Estimates from a network trained on simulations for possibly hypothetical materials (not first-principles results).

## RbIn3Te5 (P1)
ML-r2SCAN+rVV10 results
bulk modulus K: 17.1 GPa

## tetragonal Ag2MoSe4 (#111), F_Se
ML-r2SCAN+rVV10 with HSE06 band edges results
remark: further charges may be stable
(+/0) defect level above the top of the valence band: 0.51 eV